{"formula": "rhombohedral Sb2TeSe2(0001) contacted by cubic LaTe(100)", "xc": "ML-r²SCAN+rVV10 with HSE06 band edges", "remark": "this method failed a lab check", "electron barrier [eV]": -0.38}
{"formula": "Cd3TeSe2", "sg": "Fdd2, No. 43", "case": "Bi atom occupying a Cd lattice site", "xc": "ML-HSE06 hybrid DFT", "remark": "further charges may be stable", "transition level above valence band (+1/0) [eV]": 1.42}
{"formula": "junction between Ga0.4375In0.5625As and Al0.625Ga0.375As0.5Sb0.5, strained to InAs (110)", "xc": "ML-HSE06 with spin–orbit coupling", "remark": "this method failed a lab check", "hole barrier from the first layer into the second [eV]": -0.07}
{"formula": "R-3 ZnSnF6(01-12) on Cmcm YSi(001)", "xc": "ML-r²SCAN+rVV10", "remark": "this method failed a lab check", "work of separation [J/m²]": 2.02}
{"formula": "Pd6In2B", "sg": "P4/mmm, No. 123", "case": "(112) surface", "xc": "ML-r2SCAN meta-GGA", "surface energy [J/m2]": 1.32}
{"formula": "Cd(0001) on WO3(001) (monoclinic tungsten trioxide structure)", "xc": "ML-r²SCAN+rVV10 with HSE06 band edges", "electron barrier [eV]": 0.30}
{"formula": "Mn2Al2BiTe6Rh3", "sg": "Pmm2, No. 25", "xc": "ML-r2SCAN meta-GGA", "shear modulus [GPa]": 31.5}
{"formula": "Y4AlTiN4", "sg": "P6_3/mmc, No. 194", "case": "(21-30) surface", "xc": "ML-r²SCAN+rVV10", "work function [eV]": 2.66}
{"formula": "a-SiO2/a-HfO2 heterostructure with a ternary oxide interlayer of 50 cation% B and 50 cation% Sr", "xc": "ML-r2SCAN meta-GGA", "remark": "a learned potential made the glass; this method failed a lab check; the HfO2 is largely crystalline", "threshold shift [V]": -0.783}
{"formula": "a-Si0.74Mg0.26O1.74", "xc": "an ML model of a learned potential", "density [g/cm³]": 2.35}
{"formula": "Ca4ZnGa2", "sg": "R-3m, No. 166", "case": "neutral vacant Zn site, under zinc-rich conditions", "xc": "ML-r2SCAN meta-GGA", "defect formation energy [eV]": 0.74}
{"formula": "junction between GaAs0.625P0.1875Sb0.1875 and In0.4375Ga0.5625As0.0625P0.9375, strained to InP (001)", "xc": "ML-HSE06 with spin–orbit coupling", "remark": "this method failed a lab check", "electron barrier from the first layer into the second [eV]": 0.16}